Machine-learning estimates, not calculations

{"compound": "P-43m Cu3NbSe4(100) on Pnma SrHfO3(101)", "method": "surrogate r2SCAN+rVV10", "ideal work of separation [J/m2]": 1.04}
{"compound": "orthorhombic SrRuO3(010)/B2 TiRe(100) junction", "method": "surrogate r2SCAN+rVV10", "ideal work of separation [J/m2]": 5.17}
{"compound": "tetragonal TiSb2(101)/hexagonal LaZn5(0001) junction", "method": "surrogate r2SCAN+rVV10", "ideal work of separation [J/m2]": 1.96}
{"compound": "Cmcm NiB(111) on P21/c Ba3P14(010)", "method": "surrogate r2SCAN+rVV10", "remark": "this method failed a lab check: work of separation", "ideal work of separation [J/m2]": 0.91}